Approximate values: calculated results with some random noise added.

Going by approximate r²SCAN, the lowest obtained energy ΔE<sub>min</sub> at 3.64 Å defect spacing and charge 0, measured from the closest-pair configuration for C<sub>N</sub>–Ge<sub>Al</sub> in w-aluminum nitride should be 0.86 eV.
Turning to Al<sub>Zn</sub>–S<sub>O</sub> in wurtzite zinc oxide (P6<sub>3</sub>mc, #186), the approximate r²SCAN lowest obtained energy ΔE<sub>min</sub> at 3.23 Å defect spacing and charge +1, measured from the closest-pair configuration amounts to -0.37 eV.
Next is Ga<sub>Zn</sub>–Mg<sub>Zn</sub> in wurtzite zinc oxide, where approximate r²SCAN puts the lowest obtained energy ΔE<sub>min</sub> at 4.56 Å defect spacing and charge +1, measured from the closest-pair configuration at about 0.0 eV.
What does approximate r²SCAN give for the lowest obtained energy ΔE<sub>min</sub> at 4.21 Å defect spacing and charge +3, measured from the closest-pair configuration of F on O's site next to a vacancy of O in MgO (Fm-3m)? 0.04 eV.
The lowest obtained energy ΔE<sub>min</sub> at 4.2 Å defect spacing and charge -1, measured from the closest-pair configuration for C on O's site next to F on O's site in monoclinic ZrO2 (P21/c), according to approximate r²SCAN, is 0.18 eV.
The approximate r²SCAN functional places the lowest obtained energy ΔE<sub>min</sub> at 4.02 Å defect spacing and charge -1, measured from the closest-pair configuration for C on O's site next to Ta on Hf's site in monoclinic HfO2 (P21/c) at about 0.9 eV.
The value we adopt for the approximate r²SCAN lowest obtained energy ΔE<sub>min</sub> at 4.44 Å defect spacing and charge 0, measured from the closest-pair configuration of Cl<sub>S</sub>–P<sub>S</sub> in molybdenite (molybdenum disulfide) (P6<sub>3</sub>/mmc, #194) is 0.08 eV.
For Ca<sub>Hf</sub>–N<sub>O</sub> in m-hafnium oxide, the lowest obtained energy ΔE<sub>min</sub> at 4.92 Å defect spacing and charge -3, measured from the closest-pair configuration at the approximate r²SCAN level of theory is -0.52 eV.
Our approximate r²SCAN estimate of the lowest obtained energy ΔE<sub>min</sub> at 3.61 Å defect spacing and charge -3, measured from the closest-pair configuration for F on O's site next to a vacancy of Zr in monoclinic ZrO2 (P21/c) (remark: F_O–v_Zr can rearrange into a lower defect) is about 0.78 eV.
With the approximate r²SCAN functional, the lowest obtained energy ΔE<sub>min</sub> at 4.83 Å defect spacing and charge +1, measured from the closest-pair configuration for In on Sn's site next to a vacancy of O in rutile SnO2 (P42/mnm) works out to 0.67 eV.
For reference, the approximate r²SCAN lowest obtained energy ΔE<sub>min</sub> at 4.92 Å defect spacing and charge -1, measured from the closest-pair configuration for C on O's site next to Nb on Hf's site in monoclinic HfO2 (P21/c) is about 1.2 eV.
Question: For Ca<sub>Al</sub>–F<sub>O</sub> in sapphire (alumina), what is the lowest obtained energy ΔE<sub>min</sub> at 3.86 Å defect spacing and charge 0, measured from the closest-pair configuration in approximate r²SCAN? Answer: about 0.48 eV.
The value we adopt for the approximate r²SCAN lowest obtained energy ΔE<sub>min</sub> at 3.23 Å defect spacing and charge 0, measured from the closest-pair configuration of Cl<sub>O</sub>–Li<sub>Zn</sub> in wurtzite zinc oxide is 0.49 eV.
